{"formula": "orthorhombic GeSe(100) with an α-AlAsO4(01-12) overlayer", "xc": "ML-r2SCAN+rVV10", "remark": "this method failed a lab check", "work of interfacial separation [J m⁻²]": 0.51}
{"formula": "cubic CaS(100) with a rock-salt NdS(100) overlayer, coincidence cell 2", "xc": "ML-r2SCAN+rVV10", "remark": "this method failed a lab check", "work of interfacial separation [J m⁻²]": 0.61}
{"formula": "hexagonal Nb3Te4(10-10) with a hexagonal NbN(10-10) overlayer", "xc": "ML-r2SCAN+rVV10", "remark": "this method failed a lab check", "work of interfacial separation [J m⁻²]": 1.39}
{"formula": "R-3m Sb(0001) on Aea2 Si2CN4(100)", "xc": "ML-r2SCAN+rVV10", "remark": "this method failed a lab check", "work of interfacial separation [J m⁻²]": 0.41}
{"formula": "tetragonal AlInP2(112) [zincblende (110)] with a monoclinic LuNbO4(110) overlayer", "xc": "ML-r2SCAN+rVV10", "remark": "this method failed a lab check", "work of interfacial separation [J m⁻²]": 0.93}
{"formula": "orthorhombic ScAlO3(110) with a delafossite PtCoO2(0001) overlayer", "xc": "ML-r2SCAN+rVV10", "remark": "this method failed a lab check", "work of interfacial separation [J m⁻²]": 2.86}
{"formula": "tetragonal BaO2(001) with a trigonal HfTe2(0001) overlayer", "xc": "ML-r2SCAN+rVV10", "remark": "this method failed a lab check", "work of interfacial separation [J m⁻²]": 0.33}
{"formula": "tetragonal CuGaSe2(101) with an orthorhombic Sr3As4(010) overlayer, coincidence cell 2", "xc": "ML-r2SCAN+rVV10", "remark": "this method failed a lab check", "work of interfacial separation [J m⁻²]": 0.83}